Estimates for ideal, clean interfaces

cementite-type Cr₃C (001)/tetragonal HfSiS (001) by ML-predicted r2SCAN+rVV10 -> work of separation 2.5 J m-2
cuprite Cu₂O (110)/cubic CaSe (100) by ML-predicted r2SCAN+rVV10 -> work of separation 1.2 J m-2
P2/c GdTaO4(001) on Pnma NaMgF3(001) by ML-predicted r2SCAN+rVV10 -> work of separation 1.3 J m-2
P6/mmm ZrB2(10-11) on I41/amd TbAsO4(110) by ML-predicted r2SCAN+rVV10 (remark: this method failed a lab check: work of separation) -> work of separation 1.7 J m-2
bcc Mo (100)/cubic KZnF₃ (110) by ML-predicted r2SCAN+rVV10 (remark: this method failed a lab check: work of separation) -> work of separation 1.6 J m-2
orthorhombic Y₄C₅ (010)/monoclinic MgV₂O₆ (001) by ML-predicted r2SCAN+rVV10 (remark: this method failed a lab check: work of separation) -> work of separation 2.7 J m-2
tetragonal NbP (103)/hcp Tl (101̄0) by ML-predicted r2SCAN+rVV10 -> work of separation 1.2 J m-2
rhombohedral PdCoO₂ (011̄2)/orthorhombic Sr₃P₄ (010) by ML-predicted r2SCAN+rVV10 (remark: this method failed a lab check: work of separation) -> work of separation 1.3 J m-2
hexagonal Nb₂GaC (0001)/hexagonal C (0001) by ML-predicted r2SCAN+rVV10 -> work of separation 1.3 J m-2
I4/mmm NbPd3(001) on P-3m1 SrMg2As2(0001) by ML-predicted r2SCAN+rVV10 (remark: this method failed a lab check: work of separation) -> work of separation 2 J m-2
tetragonal FePt (101)/cubic ZrB₁₂ (111) by ML-predicted r2SCAN+rVV10 -> work of separation 4.7 J m-2
Mo (110) bonded to TaSi₂ (101̄1) (C40 structure) by ML-predicted r2SCAN+rVV10 (remark: this method has passed no lab check, and failed one on pairs that react) -> work of separation 4.3 J m-2
CsCl-type NdHg (100)/413 MAX phase AlTi₄N₃ (0001) by ML-predicted r2SCAN+rVV10 -> work of separation 3 J m-2
CrB-type NiB (010)/cubic RbF (100) by ML-predicted r2SCAN+rVV10 (remark: this method failed a lab check: work of separation) -> work of separation 0.4 J m-2
CsCl-type ThTe (111)/orthorhombic ScGe₂ (010) by ML-predicted r2SCAN+rVV10 -> work of separation 2.8 J m-2
hexagonal Zn (0001)/fcc Pb (100) by ML-predicted r2SCAN+rVV10 -> work of separation 0.9 J m-2
cubic Mo₃Ge (100)/antiperovskite K₃OI (100) by ML-predicted r2SCAN+rVV10 (remark: this method failed a lab check: work of separation) -> work of separation 1.6 J m-2
CsCl-type LiTl (100)/rhombohedral Ni₃Se₂ (101̄1) by ML-predicted r2SCAN+rVV10 -> work of separation 1.4 J m-2
cubic InSb (100)/antiperovskite Na₃OCl (100) by ML-predicted r2SCAN+rVV10 -> work of separation 1.1 J m-2
F-43m GaP(111)B on Cmcm AgCuS(001) by ML-predicted r2SCAN+rVV10 -> work of separation 2.1 J m-2
cubic Ir (100)/tetragonal Mo₅Si₃ (100) by ML-predicted r2SCAN+rVV10 -> work of separation 5.7 J m-2
hexagonal Cd (0001)/hexagonal NbN (101̄0) by ML-predicted r2SCAN+rVV10 -> work of separation 1 J m-2
MAX-phase Ti₂GaN (0001)/hexagonal Nb₅N₆ (0001) by ML-predicted r2SCAN+rVV10 -> work of separation 2.3 J m-2
Fd-3m Ge(100) on I-42d MgGeAs2(001) by ML-predicted r2SCAN+rVV10 -> work of separation 1.4 J m-2
tetragonal NbAs (101)/monoclinic Ni₃Sn₄ (001) by ML-predicted r2SCAN+rVV10 -> work of separation 2.2 J m-2
P63/mmc Er(0001) on P4/mmm TaRu(101) by ML-predicted r2SCAN+rVV10 -> work of separation 3.6 J m-2
marcasite-type NiSb₂ (010)/hexagonal Pt₂Ge (101̄0) by ML-predicted r2SCAN+rVV10 -> work of separation 1.9 J m-2
Fm-3m LaBi(100) on Pmmn Ag3Sn(001) by ML-predicted r2SCAN+rVV10 -> work of separation 1.2 J m-2
R-3m PdCoO2(0001) on Imm2 Cu2GeTe3(101) by ML-predicted r2SCAN+rVV10 -> work of separation 2.8 J m-2
cubic ScPd₃ (100)/ferroelectric orthorhombic HfO₂ (100) by ML-predicted r2SCAN+rVV10 (remark: this method failed a lab check: work of separation) -> work of separation 1.8 J m-2
Cu3Au-type PaIr₃ (100)/cubic InP (110) by ML-predicted r2SCAN+rVV10 (remark: this method failed a lab check: work of separation) -> work of separation 3.4 J m-2
tetragonal Cr₅B₃ (001)/cubic InP (100) by ML-predicted r2SCAN+rVV10 (remark: this method failed a lab check: work of separation) -> work of separation 3.6 J m-2